Machine-learning estimates, not calculations

Q: What does ML-predicted r2SCAN+rVV10 give for P63/mmc LiNbO2(0001) on R-3c TeO3(01-12)?
A: The work per unit area to separate the interface into two free surfaces is 2.52 J/m^2.

Q: What does ML-predicted r2SCAN+rVV10 give for B27-TiB(001) grown on cubic LaMg(110)?
A: The work per unit area to separate the interface into two free surfaces is 2.68 J/m^2.

Task: estimate the ML-predicted r2SCAN+rVV10 result for cubic ZrO2(110) grown on α-AlAsO4(01-12).
Answer: work per unit area to separate the interface into two free surfaces 1.79 J/m^2

Q: What does ML-predicted r2SCAN+rVV10 give for fcc Pt(110) grown on monoclinic Sr2Ru3O10(100)?
A: The work per unit area to separate the interface into two free surfaces is 1.86 J/m^2.

Q: What does ML-predicted r2SCAN+rVV10 give for the Fe(110)/B-type pentoxide-type Nb2O5(110) interface (remark: this method failed a lab check: a work of adhesion's change between two substrates)?
A: The reversible work per unit area to separate the interface into two free surfaces is 1.6 J/m^2.

Task: estimate the ML-predicted r2SCAN+rVV10 result for cubic ZrN(100) grown on cubic ZrMo2(100).
Answer: work per unit area to separate the interface into two free surfaces 3.64 J/m^2

Task: estimate the ML-predicted r2SCAN+rVV10 result for tetragonal NbPd3(001) grown on cubic BaSnO3(100) (remark: this method failed a lab check: work of separation).
Answer: work per unit area to separate the interface into two free surfaces 2.76 J/m^2

Task: estimate the ML-predicted r2SCAN+rVV10 result for CsCl-type HoHg(110) grown on orthorhombic CuTe(001).
Answer: work per unit area to separate the interface into two free surfaces 1.41 J/m^2

Task: estimate the ML-predicted r2SCAN+rVV10 result for tetragonal Ta2Ni(211) grown on hexagonal La(0001).
Answer: work per unit area to separate the interface into two free surfaces 3.08 J/m^2

Q: What does ML-predicted r2SCAN+rVV10 give for NiAs-type RhTe(10-11) grown on rhombohedral Bi3Se4(0001)?
A: The work per unit area to separate the interface into two free surfaces is 1.3 J/m^2.

Task: estimate the ML-predicted r2SCAN+rVV10 result for tetragonal HfO2(101) grown on enargite Cu3AsS4(010).
Answer: work per unit area to separate the interface into two free surfaces 0.75 J/m^2

Task: estimate the ML-predicted r2SCAN+rVV10 result for monoclinic TiO(201) grown on tetragonal WSi2(101).
Answer: work per unit area to separate the interface into two free surfaces 2.84 J/m^2